The (001) surface of Rb2BiWO4(PO4) (space group Ibca) (from the bulk band edges) was studied in ML-r2SCAN, where its ionization potential equals 6.34 eV.
tetragonal cesium monoxide(001) surface (space group I41/amd, no. 141) (from the bulk band edges) was studied in ML-HSE06, where its ionization potential equals 2.03 eV.
Within ML-HSE06, the (010) surface of GeTeSe4 (space group P212121) (from the bulk band edges) is found to have an ionization potential of 6.00 eV.
triclinic O5SSb(001) surface (space group P-1, no. 2) (from the bulk band edges) was studied in ML-r2SCAN, where its ionization potential equals 7.21 eV.
elpasolite Cs2F6GaK(110) surface (from the bulk band edges) was studied in ML-HSE06, where its ionization potential equals 9.42 eV.
monoclinic BeF4Yb(010) surface (space group P21/c, no. 14) (from the bulk band edges) was studied in ML-r2SCAN+rVV10, where its ionization potential equals 3.35 eV.
Within ML-HSE06, rhombohedral thallium(I) chlorate(10-11) surface (space group R3m, no. 160) (from the bulk band edges) is found to have an ionization potential of 7.16 eV.
orthorhombic Cl15Cu3K3Mn2Zn(131) surface (space group Aea2, no. 41) (from the bulk band edges) was studied in ML-r2SCAN+U+rVV10, where its ionization potential equals 6.53 eV.
monoclinic Bi3In5S12(10-1) surface (space group C2/m, no. 12) (from the bulk band edges) was studied in ML-r2SCAN, where its ionization potential equals 6.32 eV.
Within ML-r2SCAN, monoclinic O6S2Zr(010) surface (space group P21/c, no. 14) (from the bulk band edges) is found to have an ionization potential of 8.15 eV.
Within ML-HSE06, monoclinic CaGa2GeO6(110) surface (space group C2/c, no. 15) (from the bulk band edges) is found to have an ionization potential of 8.48 eV.
tetragonal Al3ErIn6P12Zn3(110) surface (space group P4/mmm, no. 123) (from the bulk band edges) was studied in ML-HSE06 (remark: 4f levels left out), where its ionization potential equals 5.30 eV.